ML estimates for real and hypothetical materials (not first-principles results):

When Ag and Hf on each other's sites in Hf2Ag (I4/mmm) (charge: 0) is calculated with ML-r2SCAN, the formation energy of a close antisite pair is 2.38 eV. We ran ML-r2SCAN+rVV10 on the CoSi2(111)–single-layer SnSe interface and found that its ideal work of separation (unrelaxed) is 0.94 J/m². When ThNi2(10-11) [P6/mmm] deposited on Cu3VS4(100) [P-43m] is calculated with ML-r2SCAN+rVV10 (remark: this method failed a lab check), the W_sep is 1.83 J/m². When Eu2Y4ReNi3W2O18 (P1) is calculated with ML-HSE06, the estimated energy band gap is 1.09 eV. When amorphous Ta–Zr–P–O (20.6 at.% Ta, 5.6 at.% Zr, 3.2 at.% P and 70.6 at.% O) is calculated with ML-r2SCAN (remark: a learned potential made the glass), the static dielectric constant ε0 is 16.8. When Fm-3m HoAs(100) on I-42d CuInTe2(110), fit 3 is calculated with ML-r2SCAN+rVV10 with HSE06 band edges (remark: this method failed a lab check; 4f levels left out), the electron barrier height is 0.44 eV. When the Pt3Sn(111)–single-layer phosphorene interface is calculated with ML-r2SCAN+rVV10 with HSE06 band edges (remark: this method failed a lab check), the electron barrier height is 0.44 eV. We ran ML-r2SCAN and r2SCAN+rVV10 on CdMnTeSe (Cc) and found that its static dielectric constant is 9.4. We ran ML-r2SCAN+rVV10 with HSE06 band edges on Al(100) [Fm-3m]/SiS2(110) [Ibam] (remark: this method failed a lab check) and found that its electron barrier height is 1.03 eV. We ran ML-r2SCAN on CdTe(001) contacted by YIn and found that its interfacial energy per unit area (γ_int) is -0.78 J/m². We ran ML-r2SCAN on a DyHoErYS6(111) slab (Ibca, #73) (remark: 4f levels left out) and found that its E_vac − E_VBM is 5.97 eV. When Sr3Al8Si4P10 (C2, #5) is calculated with ML-r2SCAN+rVV10, the average lattice thermal conductivity κL at 300 K without isotope scattering (Boltzmann transport equation, r2SCAN) is 4.6 W m-1 K-1.